crystal  symmetry  system  functional  remark  result
Ti-W-Mn compound TiWMn4  P-3m1, No. 164  Ti and W on each other's sites, charge: 0  ML-DFT-r2SCAN  -  close anti-site pair energy -0.14 eV
Li(110) on top of BaSO4(001)  -  -  ML-r²SCAN+rVV10  this method failed a lab check  work of separation W_sep 0.51 J/m2